Cs2CaSiO4 in Pca21, (120) surface / ML-DFT (r2SCAN) / estimated band gap at the surface 2.86 eV
Na2Sn(BO3)2 in Cm / ML-hybrid DFT (HSE06) / estimated Eg (direct) 5.23 eV
SrNi3BAs in Cmcm / ML-DFT (r2SCAN) / intensity reflection coefficient at 650 nm 51.9 %
NaIrGa6 in P4/mmm / ML-DFT (r2SCAN) / intensity reflection coefficient at 550 nm 54.9 %
CuRh3Ga2 in P4/mmm / ML-DFT (r2SCAN) / current spin polarization 10 %
B4C in R-3m, Si on C's site, in the growth that favours it most / ML-r2SCAN with HSE06 band edges (remark: further charges may be stable) / formation energy in the +1 charge state with the Fermi level at the valence band maximum 0.00 eV
Ba3Ga6Cu2P4Se14 in R3m / ML-r2SCAN+rVV10 / rate of change of the band gap with pressure 3 meV/GPa
RbMgAuS2 in Pcca / ML-r2SCAN with spin–orbit coupling / α (VB spin splitting) 0.0000 eV Å